glassy Hf0.45In0.42Si0.13O0.93N0.57 was studied in ML-r2SCAN+rVV10 (remark: a learned potential made the glass), where its density equals 7.84 g/cm³.
Rb3PbNi2F9 (P-3m1) was studied in ML-r2SCAN+U, where its formation energy equals -2.66 eV per atom.
monoclinic Sc6BiP2S3 (C2/m, monoclinic) was studied in ML-r2SCAN+D4, where its bulk modulus equals 93 GPa.
Within ML-PBEsol, Ba2ScTe4 (I4/mmm) is found to have a phonon-limited resistivity at 300 K of 52 μΩ cm.